Approximate values from a learned model for real and hypothetical materials.

compound & symmetry & system & functional & remark & result \\
\hline
Cs3Rb3Zn2O5 & No. 8 & - & ML-DFT (r2SCAN) & - & hole effective mass m_h* 14.1 m_0 \\
LiMgBeInPo4 & No. 2 & - & ML-hybrid DFT (HSE06) & - & estimated bandgap 1.49 eV \\
LaScO3/LaGa0.5Sc0.5O3 on KTa0.75Nb0.25O3(001) & - & - & an ML model of a dielectric-dependent hybrid + SOC & this method failed a lab check & valence band step from LaGa0.5Sc0.5O3 to LaScO3 -0.01 eV \\
fcc metallic silver & - & molybdenum dissolved at low concentration & ML-DFT (r2SCAN) & - & ΔH_sol (elemental solute reference) 2.63 eV \\
amorphous tin gallium tungsten oxide (Sn0.64Ga0.2W0.16O2.06) & - & - & ML-r2SCAN with HSE06's shift & a learned potential made the glass; this method failed a lab check & estimated Tauc-plot optical bandgap 3.24 eV \\
Ni2SnSb & No. 59 & - & ML-DFT-PBEsol & - & ρ(300 K) 8.8 uOhm cm \\
Cs2SrU2O7 & No. 139 & - & ML-r2SCAN+U and HSE06 & - & ε_∞ 3.70 \\
TiMnGe2 & No. 71 & - & ML-DFT (r2SCAN) & - & estimated bandgap 0.00 eV \\